crystal	symmetry	functional	result
InCrAsO6	Cmm2	ML-HSE	electronic permittivity 5.22
GaF$_3$	R-3c	ML-r²SCAN	electronic permittivity by r2SCAN 2.21
ZrGe$_2$O$_6$	C2/c	ML-r2SCANh	electronic permittivity 3.15
ThAgMo2AsO11	P21	ML-r²SCAN	electronic permittivity 3.98
Ba$_7$Cu$_{14}$Ge$_8$Se$_7$S$_{23}$	Pm	ML-r2SCAN and HSE06	electronic permittivity 6.18
Ag$_2$MgZn$_3$Ga$_2$S$_8$	P1	ML-r²SCAN	electronic permittivity 5.46
Sr$_4$ScMoO$_8$	P2/m	ML-HSE	electronic permittivity 4.17
Ba$_3$Zn$_9$Al$_4$O$_{16}$F$_4$	P422	ML-r²SCAN	electronic permittivity 3.40
Cs$_3$Na$_3$CeThBi$_4$	P-3m1	ML-r2SCAN and HSE06	electronic permittivity 8.2
Mg$_3$TiO$_4$	P2/m	ML-r2SCAN+U and HSE06	electronic permittivity 3.82
ThZr5Ge2O16	Cm	ML-HSE	electronic permittivity 4.19
Na3SrTaO5	P-1	ML-HSE	electronic permittivity 3.01
K$_8$OsTa$_7$O$_{23}$N	P4mm	ML-HSE	electronic permittivity 4.65
Sr3Mg4ZnO8	P312	ML-r²SCAN	electronic permittivity by r2SCAN 3.37
Na3Gd(BO3)2	P21/c	ML-r²SCAN	electronic permittivity 2.76
Sr3CoNb2O9	P-3m1	ML-HSE	electronic permittivity 4.43